ML-r2SCAN with HSE06's shift gives a-Al₀.₆₈Hf₀.₁₃Zr₀.₁₁Y₀.₀₈O₁.₃₂₃N₀.₁₉₈ (remark: a learned potential made the glass; this method failed a lab check) an estimated Tauc gap energy ET of 4.64 eV.

ML-r2SCAN with HSE06 band edges predicts that an O_Br center in monoclinic CaAlSiO₄Br [C2/c] (in the growth that favours it most) (remark: further charges may be stable) has a defect formation energy at mid-gap of 1.68 eV.

an ML model of a learned potential predicts that a-(SiO₂)₀.₆₇₁(Al₂O₃)₀.₁₆₁(Sc₂O₃)₀.₀₈₁(TiO₂)₀.₀₈₇ has a ρ of 2.52 g/cm³.

ML-r2SCAN+rVV10 predicts that monoclinic Y₈Te₄P₆Ru₃Au₂ [Cm] has a plasma frequency of 2.08 eV.